These calculated values have been blurred a little, so none is exact

formula, symmetry, system, method, remark, result
monoclinic HfO2, P21/c, Si on Hf's site next to Ta on Hf's site, approximate hybrid DFT (HSE06), some electrons of Si_Hf–Ta_Hf(-3) may be the host's own; some electrons of Si_Hf(-2) may be the host's own, E_bind (energy cost of separating the pair) for (Si_Hf–Ta_Hf) (q = -3) formed from Si_Hf (q = -2) + Ta_Hf (q = -1) 0 eV
C, "Fd-3m, no. 227", Be–Si defect pair (Be_C–Si_C), approximate hybrid DFT (HSE06), -, E_bind (energy cost of separating the pair) for (Be_C–Si_C) (q = 0) formed from Be_C (q = 0) + Si_C (q = 0) 2.73 eV
monoclinic ZrO2, P21/c, F on O's site next to Ge on Zr's site, approximate hybrid DFT (HSE06), -, E_bind (energy cost of separating the pair) for (F_O–Ge_Zr) (q = -1) formed from F_O (q = +1) + Ge_Zr (q = -2) 0.95 eV
alpha-quartz SiO2, P3221, Al on Si's site next to interstitial Na, approximate hybrid DFT (HSE06), -, E_bind (energy cost of separating the pair) for (Al_Si–Naᵢ) (q = 0) formed from Al_Si (q = -1) + Naᵢ (q = +1) 1.09 eV
cubic In₂O₃, -, Al–Mg defect pair (Al_In–Mg_In), approximate hybrid DFT (HSE06), the host may rearrange around Al_In–Mg_In(+1), E_bind (energy cost of separating the pair) for (Al_In–Mg_In) (q = +1) formed from Al_In (q = +1) + Mg_In (q = 0) -0.04 eV
ordered Hf₀.₅Zr₀.₅O₂, "Pc, no. 7", "La–Y defect pair (La_Zr–Y_Zr), chemically ordered alloy", approximate hybrid DFT (HSE06), -, E_bind (energy cost of separating the pair) for neutral pair from neutral constituents 0.31 eV
monoclinic Ga₂O₃, -, S–Ti defect pair (S_O–Ti_Ga), approximate hybrid DFT (HSE06), -, E_bind (energy cost of separating the pair) for (S_O–Ti_Ga) (q = 0) formed from S_O (q = 0) + Ti_Ga (q = 0) -0.03 eV
diamond-cubic Ge, Fd-3m, Sb on Ge's site next to Sb on Ge's site, approximate hybrid DFT (HSE06), -, E_bind (energy cost of separating the pair) for (Sb_Ge–Sb_Ge) (q = +2) formed from Sb_Ge (q = +1) + Sb_Ge (q = +1) -0.19 eV
rutile SnO₂, -, N–vacancy defect pair (N_O–V_O), approximate hybrid DFT (HSE06), -, E_bind (energy cost of separating the pair) for EF at the CBM 0.85 eV
cubic Y₂O₃, "Ia-3, no. 206", F–Ge defect pair (F_O–Ge_Y), approximate hybrid DFT (HSE06), -, E_bind (energy cost of separating the pair) for (F_O–Ge_Y) (q = 0) formed from F_O (q = +1) + Ge_Y (q = -1) 1.02 eV
4H-SiC, "P6₃mc, no. 186", Al–vacancy defect pair (Al_Si–V_C), approximate hybrid DFT (HSE06), -, E_bind (energy cost of separating the pair) for (Al_Si–V_C) (q = 0) formed from Al_Si (q = -1) + V_C (q = +1) 1.27 eV
InGaZnO₄ (indium gallium zinc oxide), "P2/m, no. 10", "Al–F defect pair (Al_Ga–F_O), chemically ordered alloy", approximate hybrid DFT (HSE06), -, E_bind (energy cost of separating the pair) for EF at the VBM -0.11 eV
alpha-SnO, "P4/nmm, no. 129", tin divacancy (V_Sn–V_Sn), approximate hybrid DFT (HSE06), v_Sn–v_Sn(-4) may not be converged, E_bind (energy cost of separating the pair) for EF at the CBM -0.47 eV
AlN (aluminum nitride), -, Ga–Mg defect pair (Ga_Al–Mg_Al), approximate hybrid DFT (HSE06), -, E_bind (energy cost of separating the pair) for EF at the VBM -0.12 eV
BN, "F-43m, no. 216", C–S defect pair (C_B–S_N), approximate hybrid DFT (HSE06), C_B–S_N can rearrange into a lower defect, E_bind (energy cost of separating the pair) for (C_B–S_N) (q = +1) formed from C_B (q = 0) + S_N (q = +1) 1.24 eV
InP (indium phosphide), -, O–O defect pair (O_P–O_P), approximate hybrid DFT (HSE06), -, E_bind (energy cost of separating the pair) for (O_P–O_P) (q = 0) formed from O_P (q = 0) + O_P (q = 0) 0.63 eV
α-quartz GeO₂, -, Al–N defect pair (Al_Ge–N_O), approximate hybrid DFT (HSE06), Al_Ge–N_O(+2) has rearranged away from the named sites; the host may rearrange around Al_Ge–N_O(+2); the host may rearrange around N_O(+2), E_bind (energy cost of separating the pair) for Fermi level at the host's own trapped hole's level 1.61 eV
wurtzite GaN, P63mc, Mn on Ga's site next to S on N's site, approximate hybrid DFT (HSE06), -, E_bind (energy cost of separating the pair) for (Mn_Ga–S_N) (q = +2) formed from Mn_Ga (q = +1) + S_N (q = +1) -0.21 eV
corundum (Al₂O₃), -, C–F defect pair (C_O–F_O), approximate hybrid DFT (HSE06), C_O–F_O(+5) may not be converged; the host may rearrange around C_O–F_O(+5); C_O(+4) may not be converged, E_bind (energy cost of separating the pair) for (C_O–F_O) (q = +5) formed from C_O (q = +4) + F_O (q = +1) -1.24 eV
tungstenite (WS₂), "P6₃/mmc, no. 194", Mo–vacancy defect pair (Mo_W–V_W), approximate hybrid DFT (HSE06), -, E_bind (energy cost of separating the pair) for (Mo_W–V_W) (q = -1) formed from Mo_W (q = 0) + V_W (q = -1) -0.17 eV
hexagonal La₂O₃, "P-3m1, no. 164", F–N defect pair (F_O–N_O), approximate hybrid DFT (HSE06), a level of F_O(0) may be missing, E_bind (energy cost of separating the pair) for neutral pair from neutral constituents 2.59 eV
beta-Si₃N₄, "P6₃/m, no. 176", Ti–H defect pair (Ti_Si–Hᵢ), approximate hybrid DFT (HSE06), -, E_bind (energy cost of separating the pair) for neutral pair from neutral constituents 1.24 eV
Si, -, Ga-vacancy complex (Ga_Si–V_Si), approximate hybrid DFT (HSE06), -, E_bind (energy cost of separating the pair) for EF at midgap 0.82 eV
zinc-blende GaSb, F-43m, Zn on Ga's site next to a vacancy of Ga, approximate hybrid DFT (HSE06), the host may rearrange around Zn_Ga–v_Ga(0), E_bind (energy cost of separating the pair) for neutral pair from neutral constituents 0.54 eV
HfSiO4, I41/amd, Al on Si's site next to N on O's site, approximate hybrid DFT (HSE06), Al_Si–N_O(+6) has rearranged away from the named sites; Al_Si–N_O(+6) may not be converged; N_O(+5) may not be converged; the host may rearrange around N_O(+5), E_bind (energy cost of separating the pair) for EF at the VBM 4.43 eV
2H-MoS2, P63/mmc, vacancy of Mo next to interstitial H, approximate hybrid DFT (HSE06), -, E_bind (energy cost of separating the pair) for (V_Mo–Hᵢ) (q = 0) formed from V_Mo (q = -1) + Hᵢ (q = +1) 1.31 eV
ZnO (zinc oxide), -, Cu–Si defect pair (Cu_Zn–Si_Zn), approximate hybrid DFT (HSE06), -, E_bind (energy cost of separating the pair) for EF at the VBM 0.38 eV
GaP (gallium phosphide), -, O–Zn defect pair (O_P–Zn_Ga), approximate hybrid DFT (HSE06), -, E_bind (energy cost of separating the pair) for neutral pair from neutral constituents 2.28 eV
cubic Sc₂O₃, "Ia-3, no. 206", F–vacancy defect pair (F_O–V_O), approximate hybrid DFT (HSE06), -, E_bind (energy cost of separating the pair) for (F_O–V_O) (q = -3) formed from F_O (q = -1) + V_O (q = -1) + e⁻ -0.55 eV